Properties predicted by machine learning for real and hypothetical materials (not simulated directly)

1. Ni12AgAs3 (P4/mmm, tetragonal): ML-DFT (r2SCAN) product of resistivity and electron mean free path along the most favourable axis 15.7 ×10⁻¹⁶ Ω m²
2. AgZnInS3 (Cm, monoclinic): ML-DFT (r2SCAN) maximum thickness-mode electromechanical coupling coefficient k_t² 1.31 %
3. CaYZnTe (P4mm): ML-DFT (r2SCAN) absorptive part of the interband relative permittivity at 0.5 eV 31.5
4. TiCo4Sn (F-43m, cubic): ML-DFT (r2SCAN) optical dielectric constant (real part, 633 nm) -2.9
5. Cu14AuIn (Amm2, orthorhombic): ML-DFT (r2SCAN) resistivity–mean free path product along the worst axis 10.2 ×10⁻¹⁶ Ω m²
6. PdCd7Ga16 (P1): ML-r²SCANh magnetic moment 0.000 μB per atom
7. CsHf4ZrN7 (P21, monoclinic): ML-hybrid DFT (HSE06) predicted minimum direct band gap 2.73 eV
8. KLiTa2Sb2O11 (Pc, monoclinic): ML-HSE06, of the electrons alone, at long wavelengths optical index n 1.91
9. ScMn3Si (Cmcm, orthorhombic): ML-DFT (r2SCAN) σ_abs/V for a small spherical nanoparticle in water at λ = 400–700 nm 15.3 μm²/μm³
10. chalcopyrite silver indium ditelluride, In self-interstitial, in the growth that favours it most: ML-r²SCAN+rVV10 with HSE06 band edges (remark: further charges may be stable) defect formation energy of the -1 charge state for E_F at the valence band edge 3.41 eV
11. LaMgAl8Fe2Pd4 (Cmm2): ML-DFT (r2SCAN) imaginary permittivity ε″ at 633 nm 18.4
12. C6H6IN5 (P21, monoclinic): ML-r²SCAN+rVV10 bulk modulus 12 GPa
13. Li4CdGe2S7 (Cc, monoclinic): ML-DFT (r2SCAN) predicted derivative of the band gap with respect to ln V -1.36 eV
14. CoAl(110)/δ-MoN-type MoN(0001) interface: ML-r²SCAN+rVV10 (remark: this method failed a lab check) Young–Dupré contact angle 72 deg
15. NdTl2SbP4O12 (P21, monoclinic), at 300 K: ML-r²SCAN+rVV10 thermal-conductivity-weighted median phonon group velocity 1.43 km s⁻¹
16. Rh2TaAl (I4/mmm): ML-DFT (r2SCAN) absorptive part of the interband relative permittivity at 1.5 eV 18.7